{"compound": "Al2SbTe4", "space_group": "P4/nnc", "method": "ML-r2SCAN+rVV10", "me* (DOS) [m₀]": 1.9}
{"compound": "Sm4GeMo2RuPtO18", "space_group": "P4_2nm, No. 102", "method": "ML-r2SCAN meta-GGA", "me* (DOS) [m₀]": 7}
{"compound": "Li5La5C4N12", "space_group": "P-4b2, No. 117", "method": "ML-r2SCAN meta-GGA", "me* (DOS) [m₀]": 2.0}
{"compound": "Mg2In2O5", "space_group": "C2/m", "method": "ML-r2SCAN meta-GGA", "me* (DOS) [m₀]": 0.3}
{"compound": "C10H17Br2N3", "space_group": "P21", "method": "ML-r2SCAN+rVV10", "me* (DOS) [m₀]": 7}
{"compound": "V2GeBr6", "space_group": "P-3m1", "method": "ML-r2SCAN+rVV10", "me* (DOS) [m₀]": 2.3}
{"compound": "Co10OF19", "space_group": "Amm2, No. 38", "method": "ML-r2SCAN+U", "me* (DOS) [m₀]": 14}
{"compound": "Na6OCl4", "space_group": "C2, No. 5", "method": "ML-r2SCAN+rVV10", "me* (DOS) [m₀]": 0.4}
{"compound": "C19H16O", "space_group": "Cc", "method": "ML-r2SCAN+rVV10", "me* (DOS) [m₀]": 6}
{"compound": "La2Mg2Hg3Se8", "space_group": "Pnma, No. 62", "method": "ML-r2SCAN meta-GGA", "me* (DOS) [m₀]": 0.3}
{"compound": "C4H5O2P3", "space_group": "P2_1, No. 4", "method": "ML-r2SCAN+rVV10", "me* (DOS) [m₀]": 4}
{"compound": "Na10Zn2Pb3O10", "space_group": "Pmma, No. 51", "method": "ML-r2SCAN meta-GGA", "me* (DOS) [m₀]": 1.1}
{"compound": "SbCuSe3", "space_group": "Pnma", "method": "ML-r2SCAN meta-GGA", "me* (DOS) [m₀]": 1.7}
{"compound": "Na2Hg3Ge3Se4S6", "space_group": "Cc, No. 9", "method": "ML-r2SCAN meta-GGA", "me* (DOS) [m₀]": 0.26}
{"compound": "Ca2Ti5N8", "space_group": "Cc, No. 9", "method": "ML-r2SCAN meta-GGA", "me* (DOS) [m₀]": 1.4}
{"compound": "Ba2LuGaSe5", "space_group": "Cmc21", "method": "ML-r2SCAN meta-GGA", "me* (DOS) [m₀]": 0.3}
{"compound": "SrCaW2O8", "space_group": "Cmc2_1, No. 36", "method": "ML-r2SCAN meta-GGA", "me* (DOS) [m₀]": 2.5}
{"compound": "LiAgSe", "space_group": "P63/mmc", "method": "ML-r2SCAN+rVV10", "me* (DOS) [m₀]": 0.13}
{"compound": "K2Cr2TiS6", "space_group": "C2/m, No. 12", "method": "ML-r2SCAN meta-GGA", "me* (DOS) [m₀]": 6}
{"compound": "cobalt orthoborate (Co3(BO3)2)", "space_group": "C2/m, No. 12", "method": "ML-r2SCAN meta-GGA", "me* (DOS) [m₀]": 17}
{"compound": "Na5NpPb2S7", "space_group": "C2/m", "method": "ML-r2SCAN+rVV10", "me* (DOS) [m₀]": 10}
{"compound": "Cs6La3Y3Se8S4", "space_group": "P2/m, No. 10", "method": "ML-r2SCAN meta-GGA", "me* (DOS) [m₀]": 1.0}
{"compound": "K10Pt5N6Cl9F5", "space_group": "Cm, No. 8", "method": "ML-r2SCAN+rVV10", "me* (DOS) [m₀]": 3}
{"compound": "Ca6Mn4Ag5C10N15", "space_group": "P1, No. 1", "method": "ML-r2SCAN+rVV10", "me* (DOS) [m₀]": 1.6}
{"compound": "NaTlH2Br4", "space_group": "Immm, No. 71", "method": "ML-r2SCAN+rVV10", "me* (DOS) [m₀]": 1.2}
{"compound": "Na4YSb3Se8", "space_group": "I4_1/a, No. 88", "method": "ML-r2SCAN meta-GGA", "me* (DOS) [m₀]": 0.6}
{"compound": "C4H8BNaO4", "space_group": "C2/c, No. 15", "method": "ML-r2SCAN+rVV10", "me* (DOS) [m₀]": 2.0}
{"compound": "RbZnPdF5", "space_group": "Imma, No. 74", "method": "ML-r2SCAN meta-GGA", "me* (DOS) [m₀]": 5}
{"compound": "magnesium metasilicate (MgSiO3)", "space_group": "F-43m, No. 216", "method": "ML-r2SCAN+U", "me* (DOS) [m₀]": 0.4}
{"compound": "AlV7Ni2Bi6O32", "space_group": "C2", "method": "ML-r2SCAN+U", "me* (DOS) [m₀]": 7}
{"compound": "MgCaMnO4", "space_group": "Imma, No. 74", "method": "ML-r2SCAN+U", "me* (DOS) [m₀]": 2.3}
{"compound": "Cs2O2", "space_group": "Immm", "method": "ML-r2SCAN+rVV10", "me* (DOS) [m₀]": 0.8}